Approximate values from a learned model for known or invented materials

As2HfO8Ra (space group C2/m, #12) by ML-r2SCAN shifted to the HSE06 gap => index of refraction n for 589 nm light 1.73
K3RbAg2P2 (space group Pm) by ML-r2SCAN+SOC => spin splitting ΔCB 0.0 meV
Co6O12U (space group R-3, #148) by ML-r2SCAN+rVV10 => cohesive energy 5.39 eV/atom
LiHfO(SbO4) (space group C2/c) by ML-r2SCAN meta-GGA => r²SCAN bandgap excluding SOC 3.45 eV
Bi2CsRb (space group P21/c, #14) by ML-r2SCAN meta-GGA => ratio of bulk modulus to shear modulus 2.25
F12K4Mn3 (space group I41/amd, #141) by ML-r2SCAN+U shifted to the HSE06 gap => threshold energy for direct absorption of 10 per micrometer 3.01 eV
CsPrTe4 (space group P31m) by ML-r2SCAN and r2SCAN+rVV10 => highest polar longitudinal optical phonon frequency 172 1/cm
MgN14V8 (space group Cmcm, #63) by ML-r2SCAN meta-GGA => κ_min 1.72 W m⁻¹ K⁻¹